* Sn(100) on top of scheelite-type BaWO4(101): ML-r2SCAN+rVV10 metal–substrate distance 2.83 angstrom